Output of a DFT surrogate for materials that may not exist (not simulated directly)

ML-r2SCAN+U shifted to the HSE06 gap gives BaMnAs2O8 in C2/m a reciprocal dispersive power of 20. ML-r2SCAN+rVV10 shifted to the HSE06 gap predicts that C3H10Ge9NaO5 in Pc has a reciprocal dispersive power of 16. ML-r2SCAN shifted to the HSE06 gap gives the potassium platinum carbide KPtC2 in P4/mmm a reciprocal dispersive power of 6. ML-r2SCAN shifted to the HSE06 gap predicts that TbMoO4Cl in P-1 has a reciprocal dispersive power of 29. ML-r2SCAN shifted to the HSE06 gap predicts that GaSnVO6 in P-31c has a reciprocal dispersive power of 9. ML-r2SCAN+rVV10 shifted to the HSE06 gap gives C12H16CaN12O16K2 in C2/m a reciprocal dispersive power of 44. ML-r2SCAN+rVV10 shifted to the HSE06 gap gives C12H14Ta2O6S in C2/c a reciprocal dispersive power of 16. ML-r2SCAN shifted to the HSE06 gap predicts that AuZn2SbO6 in Pmna has a reciprocal dispersive power of 19. ML-r2SCAN shifted to the HSE06 gap + spin-orbit coupling predicts that Cs2Sr2UO6 in C2/m has a reciprocal dispersive power of 37. ML-r2SCAN+U shifted to the HSE06 gap predicts that NiBe2Yb2Si2O10 in P21/c has a reciprocal dispersive power of 38. ML-r2SCAN+rVV10 shifted to the HSE06 gap predicts that Ca2SeBr2 in R-3m has a reciprocal dispersive power of 25. ML-r2SCAN shifted to the HSE06 gap gives KZnH3 in P21/c a reciprocal dispersive power of 24.